Machine-learning estimates.

Calculations on RbNdS2(0001) on a Nb3B2(100) substrate with ML-r2SCAN+rVV10 (remark: this method failed a lab check) yield a work per unit area to separate the interface into two free surfaces of 0.50 J m⁻².
With ML-r2SCAN+rVV10, we obtain for Fm-3m HoAs(100) on Pm-3m LaMg(100) (remark: this method failed a lab check) a work per unit area to separate the interface into two free surfaces of 1.39 J m⁻².
With ML-r2SCAN+rVV10, we obtain for Cu2ZnGeS4(001) on a Cs2TeBr6(100) substrate (remark: this method failed a lab check) a work per unit area to separate the interface into two free surfaces of 0.32 J m⁻².
Calculations on P4/nmm LaSF(001) on P21/c Ba2TiO4(10-1) with ML-r2SCAN+rVV10 (remark: this method failed a lab check) yield a work per unit area to separate the interface into two free surfaces of 0.90 J m⁻².